Read every value below as a machine-learned estimate of what the stated method would give, not as a calculation or measurement. Some random noise has been added.

The surrogate HSE06 defect-pair binding energy (all species neutral, positive for attraction) for the 1NN complex of an interstitial Al atom with the Bi-on-P substitution in InP is 0.4 eV.
For the binding energy of Zn on the C sublattice immediately neighbouring N substituting for C in diamond (remark: all defects neutral), surrogate HSE06 yields 5.56 eV.
Note on InGaZnO4 with the Au_i defect sitting right next to Nb occupying one In site (remark: all defects neutral): pair binding energy with surrogate HSE06 is 0.91 eV.
For a defect pair in cubic BN with Se substituting for N next to a single Bi atom replacing N, we find the surrogate HSE06 complex binding energy (sum of the two neutral formation energies minus that of the neutral pair) to be -0.31 eV.
Surrogate r2SCAN puts the relaxed interfacial work of separation for Tl(0001) on CoSi(001) (FeSi structure) with 1/4 ML of B between them (remark: not checked against measurements) at 1.2 J/m2.
For the relaxed work of separation for molybdenum disilicide-type MoSi2(001) coated with Pb(111), with N at 4.9 atoms per nm² at the boundary (remark: this method has passed no lab check, and failed one on pairs that react), the surrogate r2SCAN+rVV10 value is 1.3 J/m2.
In surrogate HSE06, the defect binding energy (pair and separate parts all uncharged, positive means bound) associated with Hf occupying one Y site directly beside Ti at an interstitial site in Y2O3 is 0.39 eV.
Using surrogate r2SCAN, we find that the segregation energy (final minus initial energy as the dopant leaves the semiconductor interior for the best interface site) for the Ag_i defect at the interface of Al (fcc) on SiGe(110) (remark: an idealized interface) is about -1.2 eV.
For the interfacial work of separation of Cu(111) on tugarinovite-type MoO2(100) with an amount of Cl equivalent to 0.40 ML between them (remark: this method has passed no lab check, and failed one on pairs that react), surrogate r2SCAN+rVV10 yields about 0.9 J/m².
Based on surrogate r2SCAN, the dopant segregation energy (positive if the dopant prefers the semiconductor interior to every interface site) for the Sc interstitial sitting between the amorphous Lu0.8Nb0.2O1.7 film and the Ge(001) surface (remark: an idealized interface; a learned potential made the glass) is estimated at about -5.06 eV.
Checked the surrogate HSE06 binding energy (separated minus paired, all defects neutral) for interstitial Nb and the C-on-As substitution side by side in BAs (F-43m) and got about 2.24 eV.
What does surrogate HSE06 give for the pair dissociation energy (energy needed to split the neutral pair into isolated neutral defects) of a defect pair in monolayer MoTe2 with the V_Mo defect next to an added vanadium atom on top of the layer? 4.1 eV.
In the case of Sn at a site normally held by Si placed at the TiAl2 (relaxed from COD 1528043)-on-Si(111) interface (remark: an idealized interface), the segregation energy (minimum dopant energy over interface sites minus its energy within the semiconductor) from surrogate r2SCAN is -0.6 eV.
